amorphous Co-B-Zr (36 at.% B and 20 at.% Zr, balance Co) | ML-r²SCAN (remark: a learned potential made the glass; the modulus is about 15% above a fully relaxed glass's) | elastic modulus: 192 GPa
amorphous B₀.₇₆₇C₀.₂₃₃:H (27 at.% H, density 1.384 g/cm³) | ML-r²SCAN+rVV10 (remark: a learned potential made the glass) | elastic modulus: 79 GPa
amorphous Se-Sb-Ca (33 at.% Sb and 33 at.% Ca, balance Se) | ML-r²SCAN+rVV10 (remark: a learned potential made the glass) | elastic modulus: 37.0 GPa
amorphous Sn37In31Hf25Zn7 oxide | ML-r²SCAN+rVV10 (remark: a learned potential made the glass) | elastic modulus: 123 GPa